A machine-learned model estimated all of the following values to approximate the stated functional; they are not calculations or measurements. Some random noise has been added.

The ML-estimated HSE06 complex binding energy (sum of the two neutral formation energies minus that of the neutral pair) for an interstitial Mo atom and the H_i defect side by side in zinc-blende InP is about 2.12 eV.
For Sb substituting for Zr next to vanadium on the Zr sublattice in monoclinic ZrO2, the pair dissociation energy (energy needed to split the neutral pair into isolated neutral defects) expected from ML-estimated HSE06 is 0.8 eV.
Property: binding energy; system: the Be-on-La substitution paired with one Sb atom in place of a host O atom at nearest-neighbour distance in La2O3 (P-3m1) (remark: all defects neutral); ML-estimated HSE06 value: about 2.6 eV.
In the case of a single Be atom replacing Ca and a vacancy left by a missing Ca atom on neighbouring sites in fluorite CaF2, the neutral-pair binding energy from ML-estimated HSE06 is 0.53 eV.
Within ML-estimated HSE06, the association energy (energy released on pairing, with all species neutral) for the C_i defect and Ag at an interstitial site on neighbouring sites in MgO comes to 4.5 eV.
Result for a vacant Cd site paired with an extra Zr atom between lattice sites at nearest-neighbour distance in CdTe, ML-estimated HSE06 level, pair stabilization energy (energy saved by combining two neutral defects into a neutral complex): 3.6 eV.
The ML-estimated HSE06 value of the neutral-pair binding energy for a single Ni interstitial and the Ru interstitial on neighbouring sites in InP (F-43m) is 1.3 eV.
